# Machine-learning estimates for materials that may not exist

Crystal, Symmetry, Functional, Result
Sr9Ca3SnBi3O22, C2/c, ML-r2SCAN, hole effective mass m_h* 7 m_0
BaZn7O8, P3m1, ML-r2SCAN, hole effective mass m_h* 2.4 m_0
RhCoBeO4, P4122, ML-r2SCAN, hole effective mass m_h* 5 m_0
AuSr8As5, I-4, ML-r²SCAN+rVV10, hole effective mass m_h* 1.5 m_0
CsMnFe2Br10, F-43m, ML-r²SCAN+U+rVV10, hole effective mass m_h* 2.7 m_0
K3AgCl4, I4/mmm, ML-r2SCAN, hole effective mass m_h* 1.5 m_0
BiYO3, Cc, ML-r2SCAN, hole effective mass m_h* 6 m_0
beta-UNiO4, -, ML-r²SCAN+U, hole effective mass m_h* 2.4 m_0
Zn6HgO7, R3, ML-r²SCAN+rVV10, hole effective mass m_h* 2.2 m_0
MnNiLa2O6, P21/c, ML-r²SCAN+U, hole effective mass m_h* 1.0 m_0
PbBeCu2SeS3, Cm, "ML-HSE06 with spin-orbit coupling where it matters, averaged at 300 K, over all directions", direction-averaged hole mass from HSE06 0.7 m_0
Mo2Ca3Na6Ba2F23, F-43m, ML-r²SCAN+U, hole effective mass m_h* 23 m_0